Values estimated by a neural network for real and hypothetical materials (not calculations):

Calculations on BaCdAs2PS (space group P-1) with ML-DFT-r2SCAN yield a phonon cutoff frequency of 482 cm-1.
Calculations on Hf2Bi (space group I4/mmm) with ML-DFT-r2SCAN yield a phonon cutoff frequency of 169 cm-1.
With ML-r2SCAN+U, we obtain for MnY2TeO8 (space group Cmmm) a phonon cutoff frequency of 808 cm-1.
With ML-r2SCAN+rVV10, we obtain for ordered Mg0.2Cd0.8Se (space group I-4) a phonon cutoff frequency of 297 cm-1.
Calculations on CrFeSiGe (space group P21/m) with ML-DFT-r2SCAN yield a phonon cutoff frequency of 417 cm-1.
Calculations on AgZrO3 (space group R-3c) with ML-DFT-r2SCAN yield a phonon cutoff frequency of 698 cm-1.
Calculations on Zn4NiP21Rh7 (space group I-4) with ML-DFT-r2SCAN yield a phonon cutoff frequency of 486 cm-1.
With ML-DFT-r2SCAN, we obtain for LuLiSe2 (space group R-3m) a phonon cutoff frequency of 299 cm-1.
Calculations on YScTa8C10 (space group P-1) with ML-DFT-r2SCAN yield a phonon cutoff frequency of 735 cm-1.
With ML-DFT-r2SCAN, we obtain for Cu6GeWS8 (space group F-43m) a phonon cutoff frequency of 435 cm-1.
Calculations on Sr3MnGe2O9 (space group P-3m1) with ML-r2SCAN+U yield a phonon cutoff frequency of 800 cm-1.
With ML-r2SCAN+rVV10, we obtain for platinum(II) sulfide (space group R-3m) a phonon cutoff frequency of 386 cm-1.
Calculations on GdTi2O6 (space group P-31m) with ML-DFT-r2SCAN yield a phonon cutoff frequency of 712 cm-1.
With ML-DFT-r2SCAN, we obtain for CsCa(N3)3·H2O (space group P-1) a phonon cutoff frequency of 3588 cm-1.
With ML-r2SCAN+rVV10, we obtain for Sr3ScAs3 (space group Pnma) a phonon cutoff frequency of 291 cm-1.
With ML-DFT-r2SCAN, we obtain for Ru2InSb5 (space group C2/m) a phonon cutoff frequency of 244 cm-1.
Calculations on Zr2MoO4(AsO4)2 (space group Pbcn) with ML-DFT-r2SCAN yield a phonon cutoff frequency of 1056 cm-1.
With ML-DFT-r2SCAN, we obtain for KCa12Si4O18(SeO4)2F (space group R-3m) a phonon cutoff frequency of 1044 cm-1.
Calculations on NaSr2AcTe4 (space group P-1) with ML-r2SCAN+rVV10 yield a phonon cutoff frequency of 168 cm-1.
Calculations on KMnSb (space group P4/nmm) with ML-DFT-r2SCAN yield a phonon cutoff frequency of 208 cm-1.
With ML-DFT-r2SCAN, we obtain for rhenium tetraphosphide (space group P21/c) a phonon cutoff frequency of 540 cm-1.
With ML-DFT-r2SCAN, we obtain for layered perovskite K2SrTa2O7 a phonon cutoff frequency of 901 cm-1.
Calculations on HfAs (space group P-6m2) with ML-DFT-r2SCAN yield a phonon cutoff frequency of 242 cm-1.
Calculations on Rb2CuO2 (space group I4/mmm) with ML-r2SCAN+U yield a phonon cutoff frequency of 713 cm-1.
With ML-r2SCAN+rVV10, we obtain for RbKNa2Br4 (space group P2/m) a phonon cutoff frequency of 188 cm-1.
Calculations on Ba3MnSn2O9 (space group P-3m1) with ML-r2SCAN+U yield a phonon cutoff frequency of 737 cm-1.
With ML-DFT-r2SCAN, we obtain for Li4(OH)3F (space group P21/m) a phonon cutoff frequency of 3768 cm-1.
With ML-r2SCAN+U, we obtain for LiMnAs2O7 (space group P1) a phonon cutoff frequency of 989 cm-1.
With ML-DFT-r2SCAN, we obtain for LaPdRhO6 (space group P-31c) a phonon cutoff frequency of 675 cm-1.
With ML-r2SCAN+U, we obtain for SrMgVF6 (space group C2/c) a phonon cutoff frequency of 543 cm-1.
With ML-r2SCAN+rVV10, we obtain for C12H16Br2N2K2O7S2 (space group C2) a phonon cutoff frequency of 3505 cm-1.
With ML-DFT-r2SCAN, we obtain for CaRh2Sb2 (space group I4/mmm) a phonon cutoff frequency of 230 cm-1.